Surrogate-model predictions

ML-r²SCAN+rVV10 run on molybdenum diselenide (0001) (P6_3/mmc)/calcium carbonate (0001) (R-3c) interface finished: ideal work of separation = 0.26 J m⁻²
ML-r²SCAN+rVV10 run on TiRu(100) (Pm-3m)/diplatinum silicide (101) (I4/mmm) interface finished: ideal work of separation = 4.08 J m⁻²